Values estimated by a neural network for real and hypothetical materials (not first-principles results).

Q: What does ML-r2SCAN give for Co2CuPd4 (space group #12)?
A: The ΔH_f is 0.0 eV atom⁻¹.

Q: What does ML-r2SCAN+rVV10 with HSE06 band edges give for Sb(0001) on WO3(010) (monoclinic tungsten trioxide structure)?
A: The Schottky barrier height for electrons is 0.2 eV.

Task: estimate the ML-r2SCAN result for the (011) surface of HfCr5Te7Se2 (space group P1).
Answer: work function φ 5.0 eV

Task: estimate the ML-r2SCAN+rVV10 with HSE06 band edges result for the point defect H_{i} in O7STe2 (space group #31) (growth conditions giving the lowest defect formation energy) (remark: further charges may be stable).
Answer: midgap formation energy 0.7 eV

Task: estimate the ML-r2SCANh result for O6PoZr2 (space group #2).
Answer: electronic dielectric constant 5.1

Task: estimate the ML-r2SCAN+rVV10 result for Al (001) deposited on BaO-terminated BaSnO3 (001) (remark: this method failed a lab check).
Answer: work of separation (WoS) 0.9 J/m2

Task: estimate the ML-r2SCAN+rVV10 result for R-3m RbTmO2 (0001) on R3m ZrCl2 (0001) (remark: this method failed a lab check).
Answer: work of interfacial separation 0.3 J/m2

Q: What does ML-r2SCAN give for As2KPa (11-23) (space group #166)?
A: The surface energy is 0.6 J/m2.

Task: estimate the ML-HSE06 result for Al3BiO12Sm4 (space group #12) (remark: 4f levels left out).
Answer: predicted band gap E_g 4.3 eV

Task: estimate the ML-r2SCAN and r2SCAN+rVV10 result for GeS4Tl2U (space group #10).
Answer: electronic dielectric constant 9

Q: What does an ML model of the study of adsorption in HSE06 (starting from r2SCAN's structures) give for Sb2Zn3 (010) (space group #72)?
A: The H adsorption energy (HSE06) is 0.4 eV.

Q: What does ML-r2SCAN+rVV10 with HSE06 band edges give for CuPd (110) deposited on Ta2O5 (111)?
A: The Schottky barrier height for electrons is 1.4 eV.

Q: What does ML-r2SCAN give for CCu4NTa8 (space group #227)?
A: The ΔH_f is -0.4 eV atom⁻¹.

Task: estimate the ML-DD-RSH-CAM result for the point defect F_{Se} in BaSe (space group #225) (remark: further charges may be stable).
Answer: (+/0) level relative to the valence band maximum 3.3 eV

Q: What does an ML model of a dielectric-dependent hybrid with spin–orbit coupling give for the YInO3/Ba0.5Sr0.5TiO3 heterojunction, strained to SrZrO3 (001) (remark: this method failed a lab check)?
A: The E_v(YInO3) - E_v(Ba0.5Sr0.5TiO3) is -0.3 eV.

Q: What does ML-HSE06 give for InSb4ScSr3 (130) (space group #58) (from the bulk band edges)?
A: The ionization potential is 3.8 eV.

Task: estimate the ML model of the study of adsorption in HSE06 (starting from r2SCAN's structures) result for CMg3Zr5 (10-10) (space group #186).
Answer: HSE06 adsorption energy of CH3 -0.2 eV

Q: What does ML-r2SCAN give for the (332) surface of Cr5B3 (space group I4/mcm)?
A: The work function φ is 4.7 eV.

Q: What does ML-PBEsol give for the (11-20) surface of ScHf3Be4La4 (space group P-6m2)?
A: The surface energy is 1.1 J/m2.

Task: estimate the ML-r2SCAN+rVV10 result for NP4Y5 (space group #71).
Answer: elastic shear modulus 68 GPa

Task: estimate the ML-r2SCAN+rVV10 result for C8H20Si2O10 (space group #14).
Answer: predicted band gap E_g 6.2 eV

Q: What does ML-r2SCAN+U and HSE06 give for GaTiO3 (space group C2/c)?
A: The electronic dielectric constant is 4.5.

Task: estimate the ML-RPBE result for BiIr2Te (10-14) (space group #166).
Answer: surface energy 0.2 J/m2

Q: What does ML-r2SCAN give for Lu2O4 (0001) (space group #164) (from the bulk band edges)?
A: The ionization potential is 6.6 eV.

Task: estimate the ML-HSE06 result for Li2NiO2 (space group P-3m1).
Answer: electronic dielectric constant 3.5

Task: estimate the ML-r2SCAN result for Ni3PdZr3 (space group #63).
Answer: predicted band gap E_g 0.0 eV

Task: estimate the ML-PBEsol+U result for Br2Cl3Cu5F3H2 (space group #1).
Answer: static k value 8

Task: estimate the ML-r2SCAN result for amorphous Zn57In30Ge13 oxide (remark: a learned potential made the glass).
Answer: low-frequency dielectric constant 13

Task: estimate the ML-DD-RSH-CAM result for the point defect H_{i} in Ga4O8Ti (space group #12) (remark: further charges may be stable).
Answer: (+/0) level relative to the valence band maximum 4.5 eV

Task: estimate the ML-r2SCAN+rVV10 result for La (111) deposited on MoB (110) (remark: this method failed a lab check).
Answer: work of separation (WoS) 3.1 J/m2

Task: estimate the ML-r2SCAN result for Rh3Ti2Zr (space group #176).
Answer: predicted band gap E_g 0.0 eV

Q: What does ML-r2SCAN give for MgO6Ra2W (space group #225) (300 K)?
A: The lattice contribution to thermal conductivity in the isotopically pure limit is 7 W/m-K.